formula & space group & theory & absorption threshold for vertical transitions at α = 10 μm⁻¹ [eV] \\
\hline
BaNd$_2$Ga$_2$O$_7$ & R32, rhombohedral & ML-r²SCAN shifted to the HSE06 gap & 6.0 \\